Estimates for ideal, clean interfaces

cubic ZrO₂(111) on rhombohedral ScCl₃(0001)
functional: ML-estimated r2SCAN+rVV10
work of separation: 0.33 J/m²

orthorhombic YF₃(010) on cubic ZnSe₂(100)
functional: ML-estimated r2SCAN+rVV10
work of separation: 0.25 J/m²

Ru-ended RuSi(111)–Pb(111) interface
functional: ML-estimated r2SCAN+rVV10
remark: this method has passed no lab check, and failed one on pairs that react
work of separation: 2.02 J/m²

orthorhombic perovskite SrNbO₃(010) on body-centered cubic W(110)
functional: ML-estimated r2SCAN+rVV10
work of separation: 2.91 J/m²